| Formula | Symmetry | System | Theory | Tunnelling percent of conductivity |
|---|---|---|---|---|
| Bi$_2$In$_4$Se$_9$ | P2$_1$/m | calculated at 300 K | ML-r2SCAN+rVV10 | 37.4 |
| Mg2ZnS3 | Imm2 | at 300 K | ML-r2SCAN | 1.0 |
| K$_2$MgHfSe$_4$ | P2/m | calculated at 300 K | ML-r2SCAN+rVV10 | 10.2 |
| Sr$_{12}$Mg$_8$Cu$_5$O$_{25}$ | P$\bar{1}$ | calculated at 300 K | ML-r2SCAN | 19.3 |
| Ce$_5$Ru$_2$O$_{12}$ | C2/m | calculated at 300 K | ML-r2SCAN | 4.8 |
| MnAs$_2$Se$_4$ | P4$_2$/mbc | calculated at 300 K | ML-r2SCAN+U | 11.4 |
| C$_{18}$H$_{12}$F$_4$ | P$\bar{1}$ | calculated at 300 K | ML-r2SCAN+rVV10 | 12.9 |
| ErH21C19S2BrO | P21/m, monoclinic | T = 300 K | ML-r2SCAN+rVV10 | 23.6 |
| SrMg$_2$B$_{30}$C$_6$N$_{24}$ | P$\bar{3}$ | calculated at 300 K | ML-r2SCAN | 2.5 |
| Zn$_5$O$_2$(PO$_4$)$_2$ | P$\bar{1}$ | calculated at 300 K | ML-r2SCAN | 30.4 |
| Rb2Pt3Se4 | Fmmm | at 300 K | ML-r2SCAN+rVV10 | 6.1 |
| CuAlBi$_4$Se$_8$ | F$\bar{4}$3m | calculated at 300 K | ML-r2SCAN | 23.5 |
| lithium zinc germanate | Pc | calculated at 300 K | ML-r2SCAN | 2.0 |
| Ga5CuAsH3Se10 | C2/c | at 300 K | ML-r2SCAN | 18.2 |
| LiTiTlO$_4$ | Pnma | calculated at 300 K | ML-r2SCAN+U | 24.8 |
| Sr$_2$MgBiAs | Cmc2$_1$ | calculated at 300 K | ML-r2SCAN+rVV10 | 3.8 |
| Al$_2$CF$_2$ | P$\bar{3}$m1 | calculated at 300 K | ML-r2SCAN+rVV10 | 1.8 |
| Sr2ZnSbAs | Cmc21 | at 300 K | ML-r2SCAN+rVV10 | 5.5 |
| Bi$_8$As$_8$O$_{23}$ | P1 | calculated at 300 K | ML-r2SCAN | 38.6 |
| Sr$_3$As$_4$ | Fdd2 | calculated at 300 K | ML-r2SCAN+rVV10 | 8.1 |
| MnCr$_2$Ni$_{10}$TeO$_{16}$ | P$\bar{1}$ | calculated at 300 K | ML-r2SCAN+U | 5.1 |
| Zn$_2$Re$_3$O$_8$ | P6$_3$mc | calculated at 300 K | ML-r2SCAN+U | 2.7 |
| cadmium(II) bromide | P$\bar{3}$m1 | calculated at 300 K | ML-r2SCAN+rVV10 | 6.0 |
| SbAsS$_4$ | C2/m | calculated at 300 K | ML-r2SCAN+rVV10 | 6.3 |
| ScPtBi | F$\bar{4}$3m | calculated at 300 K | ML-r2SCAN | 0.3 |
| Ca3Sn2O7 | Cmc21 | at 300 K | ML-r2SCAN | 11.7 |
| Ba$_3$MnRu$_2$O$_9$ | P6$_3$/mmc | calculated at 300 K | ML-r2SCAN+U | 11.2 |
| Al2PdO4 | Pbca | at 300 K | ML-r2SCAN | 2.5 |
| SrAl2O4 | Fd-3m | at 300 K | ML-r2SCAN | 18.7 |
| CsYMnBr$_6$ | P312 | calculated at 300 K | ML-r2SCAN+U+rVV10 | 24.3 |
| MgCaPdO$_4$ | Imma | calculated at 300 K | ML-r2SCAN | 2.1 |
| SrY$_2$ZnS$_5$ | I4/mcm | calculated at 300 K | ML-r2SCAN | 26.4 |